{"compound": "ErPd6Ga", "space_group": "Cmmm, orthorhombic", "method": "ML-DFT (r2SCAN)", "plasma frequency [eV]": 3.99}
{"compound": "P21/c Co2Al9(001) on P4/nmm NdOCl(001)", "method": "ML-r²SCAN+rVV10 with HSE06 band edges", "remark": "this method failed a lab check; 4f levels left out", "electron barrier [eV]": 1.73}
{"compound": "amorphous LaTaON (29.8 at.% La, 8.4 at.% Ta, 53.7 at.% O and 8 at.% N)", "method": "ML-r²SCAN+rVV10", "remark": "a learned potential made the glass", "formation energy [eV/atom]": -3.35}
{"compound": "C4H6AgN3", "space_group": "I-42d", "system": "(110) surface", "method": "ML-r²SCAN+rVV10", "ionization potential [eV]": 5.26}
{"compound": "Sm3GaS6", "space_group": "Pnnm, orthorhombic", "method": "ML-DFT (r2SCAN)", "hole mass [m_e]": 0.96}
{"compound": "NbAlP", "space_group": "I4/mmm", "method": "ML-r²SCAN+rVV10", "formation energy [eV per atom]": -0.69}
{"compound": "RbP3O8", "space_group": "Pc, monoclinic", "method": "ML-DFT (r2SCAN)", "formation energy [eV per atom]": -2.25}
{"compound": "K11Zr24N36", "space_group": "P-31m", "method": "ML-DFT (r2SCAN)", "formation energy [eV per atom]": -1.54}